Rough figures, taken from calculations and perturbed at random.

The approximate HSE06 with spin–orbit coupling change in n-type Schottky barrier height for P substituting for Si in atomic plane 1 of the interface between amorphous Ti0.33(Si,Ge)0.67 and Si0.5Ge0.5 (site 1, coordinated by 2 Ge and 2 Si, sample 2) is about -0.3 eV.
For substitutional boron neighboring substitutional tin in silicon-I, approximate HSE gives the complex binding energy for neutral pair from neutral constituents (energy cost of separating the pair) as about 0.61 eV.
Using approximate HSE, we find that the three-dimensional migration energy for interstitial germanium (Ge_{i}) diffusion in aluminum arsenide (F-43m, zinc-blende, charge state +2) is about 1.24 eV.
The complex binding energy for neutral pair from neutral constituents (energy cost of separating the pair) obtained with approximate HSE for a vacancy of Si next to interstitial H in alpha-quartz SiO2 (P3221) is about 5.1 eV.
For a system consisting of C migration by the interstitial mechanism in SiO2 (P3221, α-quartz, charge 0) (remark: The r2SCAN search in 72 sites also met a path whose top is at only about 2.5 eV; The lowest form's or the saddle's largest moves, in the smaller cell and then in HSE06, add up to over 0.8 Å, so HSE06's value is less sure), the approximate r²SCAN three-dimensional migration energy is 3.16 eV.
In the case of a vacancy on the zinc sublattice neighboring a vacancy on the zinc sublattice in IGZO (P2/m, ordered alloy) (remark: v_Zn–v_Zn(-4) may not be converged; v_Zn–v_Zn can rearrange into a lower defect), the E_rel (lowest found at r = 4.68 Å, q = -4, zero at the nearest pair) from approximate r²SCAN is about -0.11 eV.
Result for Ga for Ge in plane 5 (site 3, with 1 Ge and 3 Si as neighbours) at a contact of amorphous Ti0.50(Si,Ge)0.50 on Si0.5Ge0.5, sample 4, approximate HSE06 with spin–orbit coupling level, E_seg (bulk → site): about -0.28 eV.
Method: approximate HSE; property: migration energy along [0 0 1]; structure: interstitial silver (Ag_{i}) diffusion in germanium dioxide (P42/mnm, rutile, charge state +1); value: about 0.06 eV.
